Output of a DFT surrogate (not simulated directly)

| Formula | Symmetry | Case | Theory | Result |
|---|---|---|---|---|
| La₄Al₂P | C2/m, No. 12 | - | ML-r²SCAN | states at Fermi level 0.75 per eV per atom |
| Be₂SnSiP₄ | C2/c, No. 15 | neutral P monovacancy, at the P-rich extreme | ML-r²SCAN | unrelaxed formation energy 3.24 eV |